Machine-learning estimates, not calculations

Formula  System  Functional  Remark  Result
3C-carborundum  vanadium interstitial defect paired with sulfur on the carbon site  ML-estimated HSE06  shallow levels aren't counted  (4+/3+) CTL above the VBM 0.42 eV
polar orthorhombic HfO2  single H interstitial in the first coordination shell of the Zr_Hf substitutional defect  ML-HSE06  shallow levels aren't counted  +1/-1 thermodynamic level (from VBM) 3.99 eV